Estimated by a model fitted to DFT

Q: What does ML-predicted HSE06 give for the Mo_Al-Zr_Al pair in wurtzite AlN?
A: The binding energy (positive if they attract) (Mo_Al(+3) + Zr_Al(+1) → Mo_Al–Zr_Al(+4)) is -1.61 eV.

Task: estimate the ML-estimated HSE06 result for a nearest-neighbor pair of iodine substituting for oxygen and copper in place of one zinc atom in wurtzite ZnO.
Answer: charge-conserving binding energy for Cu_Zn(+1) + I_O(+1) → Cu_Zn–I_O(+2) 0.56 eV